Surrogate-model predictions

cubic HfW2 (100)/hexagonal LaGa2 (0001) interface by ML-predicted r²SCAN+rVV10 → work of separation per unit area 3.86 J m⁻²